Estimated by a model fitted to DFT

baddeleyite-type HfO2, Nb atom occupying a Hf lattice site complexed with a vanadium interstitial by surrogate hybrid DFT (HSE06) → pairing energy (n-type limit, EF = Ec, positive = bound) 0.29 eV